Please note that all values here are machine-learned estimates of the indicated method's results, not actual calculations or measurements. Some random noise has been added.

For the Au(001)/OsO2(110) (rutile structure) stack with 3.7 atoms/nm² of S between the layers (remark: this method has passed no lab check, and failed one on pairs that react), ML-predicted r2SCAN+rVV10 gives the work of separation (relaxed separated slabs minus the joined interface, per unit area, with the impurity on its preferred side) as 1.10 J/m².
Going by ML-predicted r2SCAN, the segregation energy for substitutional In at the Si(001) face beneath a layer of amorphous TiO2 (remark: an idealized interface; a learned potential made the glass) should be about 0.0 eV.
For the segregation energy (negative when the best interface site is more stable than a site inside the semiconductor) of Al on the Si sublattice located at the Si(111)/TiCu2Al (relaxed from COD 1541231) boundary (remark: an idealized interface), ML-predicted r2SCAN yields -1.1 eV.
Applied to an extra B atom between lattice sites at the interface that Si(001) forms with Rh (fcc) (remark: an idealized interface), ML-predicted r2SCAN gives the interface segregation energy (lowest-energy interface site minus semiconductor bulk site) as -4.0 eV.
The ML-predicted HSE06 value of the association energy (energy released on pairing, with all species neutral) for substitutional Cd as a nearest neighbour of Mn at an interstitial site in Ge (Fd-3m) is 1.8 eV.
Checked the ML-predicted r2SCAN segregation energy (dopant energy at the best interface site minus that inside the semiconductor) for an interstitial Zr atom at the amorphous B0.9Hf0.1O1.55/Si(001) interface (remark: an idealized interface; a learned potential made the glass) and got about -0.50 eV.
